At the ML-r2SCAN level, MgAgSi$_3$ (Cmmm) shows an interband ε2 (5 eV) of 7.25.